Calculated results with some random noise added

With approximate hybrid DFT (HSE06), we obtain for the $\mathrm{Sc_{Hf}}$–$\mathrm{W_{Hf}}$ center in monoclinic hafnium oxide a pairing energy (positive means attraction) for $\mathrm{Sc_{Hf}}$[-] + $\mathrm{W_{Hf}}$[0] ⇌ ($\mathrm{Sc_{Hf}}$-$\mathrm{W_{Hf}}$)[-] of 0.35 eV.